Machine-learning estimates, not calculations

Calculations on the Mg_Ga-Y_In complex in InGaZnO4 (space group P2/m) (an ordered alloy) with ML-predicted HSE06 yield a complex binding energy, Mg_Ga(0) + Y_In(0) → Mg_Ga–Y_In(0) of 0.07 eV.
With ML-predicted HSE06, we obtain for a nearest-neighbor pair of sodium on the gallium site and lanthanum substituting for gallium in GaSb-I a binding energy (positive if they attract) (between neutral defects) of 0.25 eV.
Calculations on Hf on Zn's site next to Mg on Zn's site in zinc-blende ZnS (space group F-43m) with ML-predicted HSE06 (remark: shallow levels aren't counted) yield a position of the +2/+1 level above the VBM of 2.48 eV.
With ML-predicted HSE06, we obtain for an extra Na atom between lattice sites next to Cl on the C sublattice in C (space group Fd-3m) (remark: shallow levels aren't counted) a thermodynamic -1/-2 level above the valence band of 5.2 eV.
Calculations on Re on W's site next to Ti on W's site in 2H-WSe2 (space group P63/mmc) with surrogate HSE06 (remark: shallow levels aren't counted) yield a ε(0/-1) referenced to the valence band edge of 0.28 eV.
Calculations on Y substituting for Zr paired with interstitial Na in HfZrO4 (space group Pc) (an ordered alloy) with ML-estimated HSE06 yield a binding energy of the pair in charge state +1 of 0.11 eV.
Calculations on the first-neighbour pair formed by the F_N substitutional defect and the Ge_B substitutional defect in cubic BN with ML-predicted HSE06 (remark: shallow levels aren't counted) yield a +1/0 transition level relative to the CBM (downward) of 1.46 eV.
With ML-HSE06, we obtain for a complex of lithium in place of one tin atom and phosphorus replacing an oxygen atom in rutile SnO2 a reaction energy gain for Li_Sn(-3) + P_O(+1) → Li_Sn–P_O(-2) of 2.6 eV.
With ML-estimated r2SCAN, we obtain for diffusing O interstitials in C54 TiSi2 a rate-limiting migration barrier of 1.07 eV.
With ML-HSE06, we obtain for the P_As-Sn_Al pair in B3 AlAs a pair binding energy for a Fermi level at the valence band's top of 0.09 eV.
Calculations on interstitial Br diffusion in GaP (space group F-43m) (zinc-blende, charge -1) with surrogate HSE06 yield a kinetic barrier to long-range diffusion of 0.94 eV.
With ML-HSE06, we obtain for the nearest-neighbour configuration of Cu on the Si sublattice and O occupying one C site in 3C-SiC (remark: shallow levels aren't counted) a +1/0 level relative to the VBM of 0.26 eV.
With surrogate HSE06, we obtain for the Na_Si-V_O pair in alpha-quartz SiO2 (space group P3221) (remark: shallow levels aren't counted) a +3/+1 level below the conduction band minimum of 7.73 eV.
With ML-predicted HSE06, we obtain for Sr interstitial [+2] in zinc-blende GaAs a kinetic barrier to long-range diffusion of 1.48 eV.
Calculations on Ta substituting for Hf and the Li_Hf substitutional defect side by side in polar orthorhombic HfO2 with surrogate HSE06 (remark: shallow levels aren't counted) yield a position of the 0/-2 level above the VBM of 1.52 eV.
With estimated hybrid DFT (HSE06), we obtain for vanadium in an interstitial position neighboring a vacancy on the Al sublattice in α-aluminum oxide (remark: shallow levels aren't counted) an E(+1/+2) - E_VBM of 1.12 eV.